Surrogate-model predictions

LaRh(111)/Gd$_2$BiO$_2$(001) interface by ML-estimated r2SCAN+rVV10 -> work of separation per unit area 2.1 J/m^2
hafnium(10$\bar{1}$1)/cesium fluoride (100) interface by ML-estimated r2SCAN+rVV10 (remark: this method failed a lab check: work of separation) -> work of separation per unit area 1 J/m^2
argon(110)/zinc telluride (110) interface by ML-estimated r2SCAN+rVV10 -> work of separation per unit area 0.1 J/m^2
I4/mcm CoSn2(101) on P4/mbm Ta3B2(100) by ML-estimated r2SCAN+rVV10 -> work of separation per unit area 3.1 J/m^2
Y$_3$Ge$_5$(010)/titanium aluminide (001) interface by ML-estimated r2SCAN+rVV10 -> work of separation per unit area 3.2 J/m^2
titanium hydride (101)/platinum(110) interface by ML-estimated r2SCAN+rVV10 -> work of separation per unit area 4.1 J/m^2
titanium monosilicide (210)/fcc cobalt(111) interface by ML-estimated r2SCAN+rVV10 -> work of separation per unit area 3.9 J/m^2
cesium(110)/cubic tantalum nitride (100) interface by ML-estimated r2SCAN+rVV10 -> work of separation per unit area 0.4 J/m^2
BiCuS$_2$(100)/molybdenum trioxide (100) interface by ML-estimated r2SCAN+rVV10 -> work of separation per unit area 0.4 J/m^2
Al$_3$Sc(111)/ditungsten carbide (101) interface by ML-estimated r2SCAN+rVV10 (remark: this method has passed no lab check, and failed one on pairs that react) -> interface separation energy 3.5 J/m^2
trititanium aluminide (20$\bar{2}$1)/holmium(10$\bar{1}$0) interface by ML-estimated r2SCAN+rVV10 -> work of separation per unit area 2.9 J/m^2
Fm-3m K2SiF6(110) on P63/mmc MoS2(0001) by ML-estimated r2SCAN+rVV10 -> work of separation per unit area 0.2 J/m^2
LaMg$_3$(110)/HfMo$_2$(100) interface by ML-estimated r2SCAN+rVV10 -> work of separation per unit area 2.9 J/m^2
P-3m1 TiTe2(0001) on I4/mcm Ni2B(101) by ML-estimated r2SCAN+rVV10 -> work of separation per unit area 1.5 J/m^2
Ca$_3$BN$_3$(110)/cadmium diphosphide (100) interface by ML-estimated r2SCAN+rVV10 -> work of separation per unit area 0.8 J/m^2
sodium(100)/barium magnesium tungstate (100) interface by ML-estimated r2SCAN+rVV10 (remark: this method failed a lab check: work of separation) -> work of separation per unit area 1.4 J/m^2